Rough figures, taken from calculations and perturbed at random.

This section concerns an interfacial Cd impurity occupying the Al, Ga or In site in the In$_{0.5}$Al$_{0.5}$P-on-In$_{0.5}$Ga$_{0.5}$P(001) heterostructure (sheet concentration of 1.55×10¹⁴ atoms/cm²), whose E$_{seg}$ (relative to bulk In$_{0.5}$Ga$_{0.5}$P) in approximate HSE06 is 0.0 eV.
Approximate r2SCAN puts the ΔE$_{seg}$ (deepest site) for the Pd(Ta) alloy at 600 K at -0.17 eV.
For the In(001)/monolayer Bi$_{2}$Se$_{3}$ contact, the approximate r2SCAN+rVV10 unrelaxed W$_{sep}$ is about 0.18 J/m2.
The approximate r2SCAN with HSE06 band edges data give the barrier height Φ$_{Bn}$ for NiGe/Si(110) as about 0.15 eV.
We report the approximate r2SCAN migration barrier in all three dimensions for zirconium hopping between interstitial positions in ordered zinc-blende Si$_{0.5}$Ge$_{0.5}$ (F$\bar{4}$3m, charge state 0, unpaired electrons: 2) as 1.6 eV.
Our approximate r2SCAN estimate of the E$_{seg}$ (relative to bulk Si$_{0.75}$Ge$_{0.25}$) for Si$_{0.75}$Ge$_{0.25}$ on (001) Si with Sb substitution for either Ge or Si at the interface (sheet concentration of 1.69×10¹⁴ atoms/cm²) (remark: the alloy is an ordered stand-in) is about -0.02 eV.
The approximate HSE06 data give the metastable donor ionization energy (+/0) for a pair made of a zinc substitutional on gallium and a vacant phosphorus site in zinc-blende gallium phosphide (F$\bar{4}$3m) as about 2.31 eV.
The approximate HSE06 prediction for the pair binding energy (n-type limit, E$_{F}$ = E$_{c}$, energy released on pairing) of a pair made of a gallium substitutional on silicon and a scandium substitutional on silicon in 4H-silicon carbide is -0.69 eV.
When indium occupying Ge or Si lattice sites at the interface of germanium on (001)-oriented silicon (sheet concentration of 1.69×10¹⁴ atoms/cm²) is treated with approximate r2SCAN, the E(impurity at interface) − E(impurity in bulk Si) is -0.60 eV.
Applied to a beryllium substitutional in cubic diamond (carbon), approximate HSE06 gives the acceptor level (0/−) below E$_{c}$ as 4.19 eV.
For the valence band offset (CdCN$_{2}$ relative to CaNb$_{2}$O$_{4}$) for rhombohedral CdCN$_{2}$(11$\bar{2}$0) on orthorhombic CaNb$_{2}$O$_{4}$(010), the approximate r2SCAN+rVV10 with HSE06 band edges value is about -2.0 eV.
We report the approximate HSE06 migration barrier in all three dimensions for vacancy-assisted diffusion of substitutional sulfur on arsenic sites in zinc-blende boron arsenide (F$\bar{4}$3m, charge state 0) (remark: In r2SCAN the search met a form with two or more host atoms on other elements' sites, 4.0 eV under the path's top; The program warned of excitonic_instability at the lowest form or on the highest hop, so an electronic state may not be the lowest; At the highest saddle the closed shell isn't the lowest electronic state) as about 6.72 eV.
The approximate r2SCAN value of the upper bound on the 3D migration barrier for Ta migration by the interstitial mechanism in TiO2 (P42/mnm, rutile, charge +5) (remark: r2SCAN's barrier changed by -0.34 eV from the smaller supercell to the larger, so it may not be converged in the cell's size; In r2SCAN another form that isn't compact lies up to 0.2 eV below the one that the barrier counts from) is about 1.02 eV.
The approximate r2SCAN number for the upper bound on the 3D migration barrier of silicon hopping between interstitial positions in polar orthorhombic hafnium oxide (Pca2$_{1}$, charge state +4) is 3.4 eV.
With approximate r2SCAN, the upper bound on the 3D migration barrier for Pd migration by the interstitial mechanism in ZrO2 (P21/c, monoclinic, charge 0) is 2.8 eV.
